Estimates, from a fitted model

ML-estimated fundamental band gap [eV]
CsLuSiS₄ (P2₁2₁2₁), 3.73
Cd4Ga2GeSe7S2, 2.22
InCeS₃, 1.23
InP₀.₆₃Sb₀.₃₇ (F4̄3m), 0.66
HoCu₀.₂₃Ni₀.₆₉Sb, 0.19
Yb₀.₉₆Ho₀.₀₄NbO₄, 4.83
Na₄Re₃C₃Se₃.₈₈S₀.₁₂N₃O₁₀, 2.53
In₀.₇Lu₀.₃AlB₂O₆ (R3̄), 6.00
SrGa₂S₀.₄Se₃.₆, 2.90
BiMnOTe, 0.58
Tl₂Se₀.₁Te₀.₉Br₆, 2.04
Rb3Fe3O8, 1.21
LaSeBO₂, 3.34
BaHfIn₂Se₆, 1.71
AgGaHo₄Se₈, 1.80
Rb₂Ta₃Br₁₇, 2.63